Machine-learning estimates, not calculations

1. Pt3Sn(111) on TaN-terminated ε-TaN-structured tantalum nitride (11−21): ML-predicted r²SCAN+rVV10 (remark: this method has passed no lab check, and failed one on pairs that react) work of separation 2.97 J/m²
2. Pt3Sn(111) on WO3(010) (monoclinic tungsten trioxide structure): ML-predicted r²SCAN+rVV10 (remark: this method failed a lab check: a work of adhesion's change between two substrates) work of separation 0.56 J/m²
3. cubic LaRu2(110) on a hexagonal Ti2AlC(0001) substrate: ML-predicted r²SCAN+rVV10 work of separation 4.2 J/m²
4. D03 triiron silicide (111) on an orthorhombic Cs2Se3(110) substrate: ML-predicted r²SCAN+rVV10 (remark: this method failed a lab check: work of separation) work of separation 0.95 J/m²
5. iron(110) on Ru-terminated ruthenium monosilicide (111): ML-predicted r²SCAN+rVV10 (remark: this method has passed no lab check, and failed one on pairs that react) work of separation 3.84 J/m²
6. orthorhombic Pt2Ge3(100) on a perovskite SrBiO3(10-1) substrate: ML-predicted r²SCAN+rVV10 (remark: this method failed a lab check: work of separation) work of separation 2.17 J/m²
7. CsCl-type TmTl(110) on a cubic scandium arsenide (100) substrate: ML-predicted r²SCAN+rVV10 work of separation 1.51 J/m²
8. Pm-3m ZrRu(100) on Fm-3m SnTe(100): ML-predicted r²SCAN+rVV10 (remark: this method failed a lab check: work of separation) work of separation 3.24 J/m²
9. hexagonal praseodymium(0001) on a rhombohedral gallium oxide (01-12) substrate: ML-predicted r²SCAN+rVV10 (remark: this method failed a lab check: work of separation) work of separation 2.31 J/m²
10. C15 YNi2(111) on a zinc-blende zinc telluride (111)A substrate: ML-predicted r²SCAN+rVV10 (remark: this method failed a lab check: work of separation) work of separation 2.26 J/m²
11. hexagonal LaGa2(10-11) on a cubic iron(110) substrate: ML-predicted r²SCAN+rVV10 work of separation 2.81 J/m²
12. P4/mbm Ta3B2(100) on P4/mbm Nb3B2(100): ML-predicted r²SCAN+rVV10 work of separation 8.09 J/m²
13. pyrite-type palladium diantimonide (100) on a hexagonal lanthanum(0001) substrate: ML-predicted r²SCAN+rVV10 work of separation 2.43 J/m²
14. rhombohedral bismuth(01-12) on a monoclinic hafnium trisulfide (001) substrate: ML-predicted r²SCAN+rVV10 (remark: this method failed a lab check: work of separation) work of separation 0.28 J/m²
15. tetragonal copper gallium sulfide (101) on a hexagonal BaAgP(10-10) substrate: ML-predicted r²SCAN+rVV10 work of separation 0.67 J/m²
16. cubic niobium carbide (100) on a tetragonal zinc fluoride (100) substrate: ML-predicted r²SCAN+rVV10 (remark: this method failed a lab check: work of separation) work of separation 1.26 J/m²